Task: estimate the ML-r2SCAN with HSE06 band edges result for the RhGe/F-terminated diamond (111) interface (remark: this method failed a lab check).
Answer: n-type barrier height 1.03 eV

Q: What does ML-r2SCAN+rVV10 give for Fm-3m LuN(100) on P63/mmc BN(0001) (remark: this method failed a lab check)?
A: The work of separation is 0.48 J m⁻².

Task: estimate the ML-r2SCAN result for neutral Va<sub>Te</sub> in orthorhombic AuTaTe<sub>5</sub> (Cmcm, no. 63) (Te-rich limit).
Answer: defect formation enthalpy ΔH<sub>f</sub> 0.92 eV

Task: estimate the ML-r2SCAN result for amorphous SiO2/HfO2 with an oxide layer of 75% Lu and 25% Mg (remark: a learned potential made the glass; this method failed a lab check; the HfO2 is largely crystalline).
Answer: V<sub>th</sub> shift -0.264 V